Estimates from a network trained on simulations for materials that may not exist:

When Mn$_{5}$SnSe$_{6}$ in C2/m, #12 is calculated with ML-r2SCAN meta-GGA, the electron density of states mass is 1.14 m_e. We ran ML-r²SCAN shifted to the HSE06 gap on monoclinic AlNa$_{3}$F$_{6}$ and found that its onset of direct absorption at 10 per μm is 10.34 eV. We ran ML-r²SCAN+rVV10 on Mg$_{4}$Sb$_{6}$O$_{19}$ in I23, #197 and found that its density is 5.29 g/cm³. We ran ML-r²SCAN+U on NiTi$_{7}$MgLi$_{2}$O$_{18}$ in C2/c, #15 and found that its ionic permittivity is 24.6.